Surrogate-model predictions for materials that may not exist (not first-principles results).

Calculations on PtSiS$_3$ (space group P$\bar{3}$m1) (at 300 K) with ML-r²SCAN+rVV10 yield an isotopically pure lattice thermal conductivity of 37 W/m·K.